At the ML-r2SCAN+U level, Cs2F9TlV3 in No. 221 shows a CBM effective mass of 1.3 mₑ.